{"compound": "orthorhombic Al8Zn3Y3", "space_group": "Immm, No. 71", "system": "neutral vacant aluminum site, Al-rich growth conditions", "method": "ML-DFT-r2SCAN", "energy of formation [eV]": 0.8}
{"compound": "orthorhombic Pa2O5H2", "space_group": "Cmmm, No. 65", "method": "ML-DFT-r2SCAN", "bulk modulus [GPa]": 130}
{"compound": "tetragonal V2MgSiGe4", "space_group": "I-42m, No. 121", "system": "magnesium on the vanadium site, Δμ at the growth limit of lowest defect ΔHf", "method": "ML-r2SCAN with HSE06 band edges", "remark": "further charges may be stable", "defect formation energy with EF halfway between the VBM and CBM [eV]": 1.4}
{"compound": "rhombohedral Bi2BaPd2Cu2", "space_group": "R-3m, No. 166", "method": "ML-HSE06+D3", "predicted band-gap energy [eV]": 0.0}
{"compound": "BiOBr monolayer contacted by Pt(111)", "method": "ML-r2SCAN+rVV10 with HSE06 band edges", "remark": "this method failed a lab check", "barrier height ΦBn [eV]": 0.2}
{"compound": "orthorhombic Ta7Eu24SbAs24O8", "space_group": "Pnma, No. 62", "method": "ML-r2SCAN+rVV10", "predicted band-gap energy [eV]": 0.0}
{"compound": "HfV on amorphous SiO2", "method": "ML-DFT-r2SCAN", "remark": "a learned potential made the glass; this method failed a lab check", "metal gate effective work function [eV]": 3.7}
{"compound": "SrCN2(01-12) (R-3m)/SrMg2N2(0001) (P-3m1)", "method": "ML-r2SCAN+rVV10 with HSE06 band edges", "valence band offset (SrCN2 relative to SrMg2N2) [eV]": -1.7}
{"compound": "amorphous Al46As28Y26 oxide", "method": "ML-DFT-r2SCAN", "remark": "a learned potential made the glass", "predicted bandgap with tail states [eV]": 3.9}
{"compound": "triclinic lithium aluminum hydroxide chloride", "space_group": "P-1, No. 2", "method": "ML-DFT-HSE06", "predicted band-gap energy [eV]": 6.9}
{"compound": "tetragonal AuMg", "space_group": "P4/nmm, No. 129", "method": "ML-DFT-PBEsol", "resistivity ρ at 300 K [μΩ·cm]": 6}
{"compound": "CaAl2/AlN(000-1) interface", "method": "ML-DFT-r2SCAN", "specific interface energy γi [J m-2]": 1.6}